Surrogate-model predictions

ML-predicted r2SCAN run on ZnTe (F-43m), As migration by the vacancy mechanism, zinc-blende, on Zn's site, paired with a vacancy of Zn, charge +1 finished: long-range migration barrier = 1.93 eV
ML-predicted HSE06 run on wurtzite GaN, In_Ga-Cr_i pair finished: energy gain upon In_Ga(0) + Cr_i(+3) → In_Ga–Cr_i(+3) = 0.02 eV
ML-estimated HSE06 run on diamond, nearest-neighbour configuration of one S atom in place of a host C atom and Ag occupying one C site (remark: shallow levels aren't counted) finished: 0/-1 level, VBM-referenced = 2.86 eV
ML-estimated HSE06 run on zinc-blende GaAs, Cd at a site normally held by Ga paired with a vacancy left by a missing Ga atom at nearest-neighbour distance (remark: shallow levels aren't counted) finished: transition level for -2/-3 relative to the VBM = 0.82 eV
ML-estimated HSE06 run on 3C-SiC (F-43m), V_Si defect adjacent to the Cu interstitial (remark: shallow levels aren't counted) finished: (+1/0) level measured from the valence band maximum = 0.28 eV
ML-estimated r2SCAN run on bulk 2H-WSe2, +2 state of diffusing Zr interstitials finished: migration enthalpy = 1.72 eV
surrogate HSE06 run on monoclinic ZrO2, 1NN complex of the Sc_Zr substitutional defect with substitutional Li on the Zr site finished: binding energy when E_F lies at the host's own trapped hole's level = 0.19 eV
ML-estimated HSE06 run on alpha-Al2O3 (R-3c), first-neighbour pair formed by Ge occupying one Al site and Li substituting for Al (remark: shallow levels aren't counted) finished: location of ε(+2/+1) above the valence band edge = 0.39 eV
ML-HSE06 run on LaAlO3 (R-3c), Se interstitial carrying total charge +2, rhombohedral finished: migration barrier = 1.65 eV
surrogate HSE06 run on zinc-blende ZnSe (F-43m), one Li atom in an interstitial position adjacent to W substituting for Zn (remark: shallow levels aren't counted) finished: transition level above valence band (+1/0) = 1.86 eV
ML-predicted HSE06 run on HfZrO4 (Pc), Ta_Zr-Y_Zr complex, an ordered alloy finished: reaction energy gain for Ta_Zr(-1) + Y_Zr(-1) → Ta_Zr–Y_Zr(-2) = -0.11 eV
surrogate r2SCAN run on CoSi2 (Fm-3m), nickel migration by the vacancy mechanism, fluorite-type, on Co's site, paired with a vacancy of Co finished: hopping barrier for long-range diffusion = 2.54 eV
ML-HSE06 run on anatase TiO2 (I41/amd), Mg_Ti-Li_i complex (remark: shallow levels aren't counted) finished: +2/+1 level below the conduction band minimum = 2.95 eV
surrogate HSE06 run on wurtzite AlN, C_Al-H_i pair finished: binding energy associated with C_Al(+1) + H_i(-1) → C_Al–H_i(0) = 2.92 eV
ML-predicted HSE06 run on polar orthorhombic HfO2, Lu_Hf-N_O pair finished: binding energy (Fermi level at the conduction band's bottom) = -0.39 eV
surrogate r2SCAN run on garnet Y3Al5O12, Mo in interstitial configuration, q = +4 finished: kinetic barrier to long-range diffusion = 1.5 eV